# Predictions of a model fitted to DFT for real and hypothetical materials (not first-principles results)

| formula | space group | theory | largest atom-resolved magnetic moment [Bohr magnetons] |
|---|---|---|---|
| Zr3Mn2Rh | P4/mmm | ML-r²SCAN | 3.5 |
| Ni-Rh compound Ni2Rh | Fd-3m | ML-r²SCAN | 0.9 |
| BiNiO2F | Cc | ML-r²SCAN+rVV10 | 1.6 |
| Sn8As3P3RuAu | Pmmm | ML-r²SCAN+rVV10 | 0.28 |